I4/mcm Hf2Si(101) on I-42d CuGaTe2(110); ML-r²SCAN+rVV10 with HSE06 band edges (remark: this method failed a lab check); electron barrier 0.69 eV
LaBiGeO₆ (P6₃22, hexagonal), temperature: 300; ML-DFT (r2SCAN); mean lattice thermal conductivity with one isotope of each element at 300 K by the Boltzmann equation in r2SCAN 7.6 W/(m K)
amorphous In24As16S60; an ML model of a learned potential; density 3.76 g/cm³
Ca₂InTaO₆ (P2₁/c, monoclinic); ML-DFT (r2SCAN); shear modulus 85 GPa
hexagonal MoC(112̄0)/palmierite-type Ba₃P₂O₈(0001); ML-r²SCAN+rVV10 (remark: this method failed a lab check); work of separation 0.80 J/m²
La₂MgInAg (Pm, monoclinic); ML-DFT (r2SCAN); estimated band gap 0.00 eV
cubic TiC(100) deposited on tetragonal Cu₂WS₄(001); ML-r²SCAN+rVV10 with HSE06 band edges (remark: this method failed a lab check); electron barrier 0.51 eV
GaAs/Hg0.3125Zn0.6875S0.5625Se0.4375 on GaAs(001); ML-HSE06+SOC (remark: this method failed a lab check); electron barrier from the first layer into the second -0.48 eV
a-Si₀.₆₄Sn₀.₁₉W₀.₁₇O₂.₁₇; ML-DFT (r2SCAN) (remark: a learned potential made the glass); static dielectric constant 5.83
corundum-structured In₂O₃(011̄2)–W(110) interface; ML-r²SCAN+rVV10 with HSE06 band edges; electron barrier -0.62 eV
Y₄Bi₂O(001) (I4/mmm, tetragonal); ML-RPBE; adsorption energy of N by RPBE -0.77 eV
FeCH₃PO₃·H₂O(001) (P2₁, monoclinic); an ML model of the study of adsorption in HSE06 (starting from r²SCAN's structures); adsorption energy of H by HSE06 0.63 eV